Estimates, from a fitted model

compound | ML-estimated forbidden gap [eV]
BaSn0.85Pb0.15S2, 2.1
Ag2SnF2(SeO3)2, 3.0
LaV0.95P0.05O4 (space group P21/c), 3.5
MgFeSeO (space group Pnma), 1.9
Er2ZnS4, 2.8
CuC0.952S0.952N0.95Br0.05, 3.8
Ba2V2S7, 1.2
Ca4Br6O, 6.1
HgAg2SiSe3O, 1.7
W0.6Mo0.4O3, 2.6
Ba2ScNb0.95Sb0.05O6, 3.7
Ca6MnO8, 2.9
Ba3LiAl6SbTe14, 1.7
LiBr0.95I0.05O3, 5.2
RbCd4Al5Se12, 2.6
CaZnSTe, 2.3
Ce3P(FO2)3, 3.4
Lu2Zn0.95Hg0.05S4, 2.6
Tl0.5Na0.5InO2, 2.8
Cs2Dy2Ru3O10, 0.56
Ni2O3PdS, 1.2
cubic Al2Ca0.3Ni0.7O4 (space group No. 227), 4.0
Ba3GaSe4I, 2.8
RbInGe2Se6, 2.2